Throughout this document, values are a machine-learned model's estimates of what the named functional would produce, not calculations or measurements. Some random noise has been added.

For the Ag(111)/Al₂O₃(0001) (corundum structure) boundary decorated with an amount of F equivalent to 1 ML (remark: this method failed a lab check: a work of adhesion's change between two substrates), the work of separation (relaxed, with the impurity staying on whichever surface gives the lower energy) at the ML-r2SCAN+rVV10 level of theory is 2.4 J/m2.
The ML-r²SCAN result for the interfacial dopant segregation energy of the vanadium interstitial at the interface that Ge(111) forms with PtSi (remark: an idealized interface) is -1.93 eV.
ML-r²SCAN predicts the interfacial segregation energy (energy at the preferred interface site, taking the semiconductor interior as zero) for C occupying one Si site at the interface of V₃Si on Si(110) (remark: an idealized interface) to be -0.56 eV.
In the case of a single Zn atom replacing Si at the ZrGe₂/SiGe(110) interface (remark: an idealized interface), the segregation energy (best interface site versus semiconductor bulk, negative values favour pile-up) from ML-r²SCAN is about -1.0 eV.
System: the Ti interstitial held at the vacancy-centred PV cluster in diamond-cubic germanium; functional: ML-HSE; attachment energy (one extra neutral interstitial joining a neutral cluster, positive if bound): 3.54 eV.
For Al substituting for Si at the interface that Si(111) forms with LaNi₃ (remark: an idealized interface), we find the ML-r²SCAN best-site segregation energy (interface minus semiconductor interior) to be -1.12 eV.
The ML-r²SCAN result for the work of separation of Mo₂C(110) (ζ-Fe2N type) coated with Tl(0001), with H impurities at 3.3e14 cm⁻² at the boundary (remark: not checked against measurements) is about 1.2 J/m2.
Estimated pair binding energy (neutral defects, positive = bound) for substitutional N on the O site neighboring substitutional Y on the Cu site (NO–YCu) in cubic Cu2O (Pn-3m) (ML-HSE): 1.31 eV.
In the ML-HSE description of the S_N-F_N associate in c-boron nitride, the pair binding energy (neutral defects, positive = bound) is 0.8 eV.
In the case of the interface between Au(111) and TiSi₂(001) (C49 structure) containing an amount of C equivalent to 0.81 ML (remark: not checked against measurements), the relaxed work of separation (impurity left on the energetically preferred surface) from ML-r²SCAN is 1.5 J/m2.
In the ML-r2SCAN+rVV10 description of Bi(0001) bonded to MoO₂(1̄01) (tugarinovite type) with 5.9 atoms of S per square nanometre in between (remark: this method has passed no lab check, and failed one on pairs that react), the relaxed work of adhesion is about 0.4 J/m2.
